Estimates for ideal, clean interfaces

| compound | theory | remark | work of separation [J/m²] |
|---|---|---|---|
| Pt2Si3(0001) [P63/mmc]/Na2S(111) [Fm-3m] stack | ML-r2SCAN+rVV10 | this method failed a lab check: work of separation | 0.7 |
| TbHg(111) [Pm-3m]/SmSI(0001) [R-3m] stack | ML-r2SCAN+rVV10 | this method failed a lab check: work of separation | 0.98 |
| I4/mcm Ta5Ge3(110) on Pm-3m HoTl(100) | ML-r2SCAN+rVV10 | - | 3.42 |
| SrMg2As2(0001) [P-3m1]/Na3P(0001) [P63/mmc] stack | ML-r2SCAN+rVV10 | - | 0.72 |
| ScAl3(111) [Pm-3m]/SrMg(111) [Pm-3m] stack | ML-r2SCAN+rVV10 | - | 1.83 |
| Mo2N(101) [I41/amd]/Ag3Sn(021) [Pmmn] stack | ML-r2SCAN+rVV10 | - | 3.23 |
| Pb2ZrTiO6(100) [I4mm] [perovskite (110)]/ZnAl2O4(110) [Fd-3m] stack | ML-r2SCAN+rVV10 | - | 2.89 |
| Bi2Ru2O7(100) [Fd-3m]/TmTl(100) [Pm-3m] stack | ML-r2SCAN+rVV10 | - | 4.71 |
| ZrH2(101) [I4/mmm]/NdCd(110) [Pm-3m] stack | ML-r2SCAN+rVV10 | - | 1.85 |
| Mo(110)/BeAl2O4(101) (olivine type) interface | ML-r2SCAN+rVV10 | this method failed a lab check: a work of adhesion's change between two substrates | 2.04 |
| LiH(100) [Fm-3m]/ZnGa2O4(110) [Fd-3m] stack | ML-r2SCAN+rVV10 | - | 0.98 |
| AuZn(111) [Pm-3m]/MgB2(10-11) [P6/mmm] stack | ML-r2SCAN+rVV10 | - | 2.04 |
| B(01-12) [R-3m]/Cu2ZnSnS4(100) [I-4] stack | ML-r2SCAN+rVV10 | - | 2.31 |
| Lu2Sn2O7(110) [Fd-3m]/Rb2PtCl6(110) [Fm-3m] stack | ML-r2SCAN+rVV10 | - | 0.4 |
| Zr5Ge3(10-10) [P63/mcm]/VIr3(100) [Pm-3m] stack | ML-r2SCAN+rVV10 | - | 5.24 |
| TaAs(101) [I41md]/MgSe2(100) [Pa-3] stack | ML-r2SCAN+rVV10 | this method failed a lab check: work of separation | 1.78 |